{"formula": "non-crystalline InSe", "xc": "ML-r²SCAN", "remark": "a learned potential made the glass", "DC dielectric constant": 16.8}
{"formula": "non-crystalline SnGeTe (atomic ratio Sn:Ge:Te = 8:34:58)", "xc": "ML-r²SCAN", "remark": "a learned potential made the glass", "DC dielectric constant": 34.9}
{"formula": "non-crystalline Sn–Mg–In–O (23.5 at.% Sn, 7.4 at.% Mg, 5.9 at.% In and 63.2 at.% O)", "xc": "ML-r²SCAN", "remark": "a learned potential made the glass", "DC dielectric constant": 14.3}
{"formula": "amorphous Si46Zn26Sn17In11 oxide", "xc": "ML-r²SCAN", "remark": "a learned potential made the glass", "DC dielectric constant": 8.6}
{"formula": "non-crystalline Ta–Pb–O (21.2 at.% Ta, 13 at.% Pb and 65.9 at.% O)", "xc": "ML-r²SCAN", "remark": "a learned potential made the glass", "DC dielectric constant": 21.0}
{"formula": "non-crystalline Sn–Zn–Hf–La–O (17.7 at.% Sn, 10.9 at.% Zn, 4.5 at.% Hf, 4.5 at.% La and 62.3 at.% O)", "xc": "ML-r²SCAN", "remark": "a learned potential made the glass", "DC dielectric constant": 16.5}
{"formula": "non-crystalline Zr–Lu–Si–O (23 at.% Zr, 9.4 at.% Lu, 2.4 at.% Si and 65.1 at.% O)", "xc": "ML-r²SCAN", "remark": "a learned potential made the glass", "DC dielectric constant": 19.7}
{"formula": "amorphous Cu57Zr31W12 oxide", "xc": "ML-r²SCAN", "remark": "a learned potential made the glass", "DC dielectric constant": 17.5}